Surrogate-model predictions

estimated r2SCAN+rVV10 run on film of Co2FeAl (111) on BeTe (111)B (remark: this method failed a lab check: work of separation) finished: work of separation W_sep = 2 J/m2
estimated r2SCAN+rVV10 run on film of Nb3Si (100) on MgPdF6 (01-12) (remark: this method failed a lab check: work of separation) finished: work of separation W_sep = 5 J/m2
estimated r2SCAN+rVV10 run on film of LaB6 (111) on LaPd3 (100) finished: work of separation W_sep = 2.4 J/m2
estimated r2SCAN+rVV10 run on film of NaI (100) on InNbO4 (010) finished: work of separation W_sep = 0.4 J/m2
estimated r2SCAN+rVV10 run on P63/mmc NiSb(10-10) on P-43m Cu3TaSe4(100) (remark: this method failed a lab check: work of separation) finished: work of separation W_sep = 0.7 J/m2
estimated r2SCAN+rVV10 run on CuZn (110) on PtCoO2 (01−12) (remark: this method has passed no lab check, and failed one on pairs that react) finished: work of separation W_sep = 2.3 J/m2
estimated r2SCAN+rVV10 run on film of Ba2Nb5O9 (001) on Li2Se (110) (remark: this method failed a lab check: work of separation) finished: work of separation W_sep = 0.8 J/m2
estimated r2SCAN+rVV10 run on film of Pt (100) on Ba2ZnO3 (001) (remark: this method failed a lab check: work of separation) finished: work of separation W_sep = 1.5 J/m2
estimated r2SCAN+rVV10 run on film of SrGa4 (112) on Rh2P (100) finished: work of separation W_sep = 3.7 J/m2
estimated r2SCAN+rVV10 run on Pb (111) on AlF3 (11−20) (remark: this method failed a lab check: a work of adhesion's change between two substrates) finished: work of separation W_sep = 0.2 J/m2
estimated r2SCAN+rVV10 run on film of CuSe2 (101) on Co2Al9 (001) finished: work of separation W_sep = 2.3 J/m2
estimated r2SCAN+rVV10 run on film of Y3TaO7 (100) on SrN2O6 (110) finished: work of separation W_sep = 1 J/m2
estimated r2SCAN+rVV10 run on Pm-3m YPt3(100) on I41md NbP(101) finished: work of separation W_sep = 4.1 J/m2
estimated r2SCAN+rVV10 run on Cd (0001) on Ti-terminated Ti3SiC2 (0001) (remark: this method has passed no lab check, and failed one on pairs that react) finished: work of separation W_sep = 3.1 J/m2
estimated r2SCAN+rVV10 run on I4/mmm In(101) on I4/mcm Ta2Si(101) finished: work of separation W_sep = 2.4 J/m2
estimated r2SCAN+rVV10 run on film of Ti9Se2 (010) on Ni (100) finished: work of separation W_sep = 3.9 J/m2